# A fitted model's guesses for materials that may not exist

Q: What does ML-r²SCAN+rVV10 with HSE06 band edges give for the PdTe(10-10)/InAs(110) interface (remark: this method failed a lab check)?
A: The n-type SBH is -0.22 eV.

Q: What does ML-r²SCAN+rVV10 with HSE06 band edges give for the TiSe<sub>2</sub>(0001)/GaSe(0001) (P6<sub>3</sub>/mmc) interface (remark: this method failed a lab check)?
A: The n-type SBH is 1.65 eV.

Q: What does ML-r²SCAN+rVV10 with HSE06 band edges give for the NbSb<sub>2</sub>(001)/MgO(100) interface (remark: this method failed a lab check)?
A: The n-type SBH is 2.54 eV.

Q: What does ML-r²SCAN+rVV10 with HSE06 band edges give for the Pt(100)/BaCeO<sub>3</sub>(010) interface (remark: this method failed a lab check)?
A: The n-type SBH is 1.87 eV.

Task: estimate the ML-r²SCAN+rVV10 with HSE06 band edges result for the ScPd<sub>3</sub>(110)/BAs(110) interface (remark: this method failed a lab check).
Answer: n-type SBH 1.43 eV

Q: What does ML-r²SCAN+rVV10 with HSE06 band edges give for Fm-3m Ir(100) on F-43m BN(100) (remark: this method failed a lab check)?
A: The n-type SBH is 3.49 eV.

Q: What does ML-r²SCAN+rVV10 with HSE06 band edges give for the Al(111)/BaO<sub>2</sub>(110) interface, fit 4 (remark: this method failed a lab check)?
A: The n-type SBH is 0.91 eV.

Q: What does ML-r²SCAN+rVV10 with HSE06 band edges give for the Pb(100)/Y<sub>3</sub>GaO<sub>6</sub>(110) interface (remark: this method failed a lab check)?
A: The n-type SBH is 2.02 eV.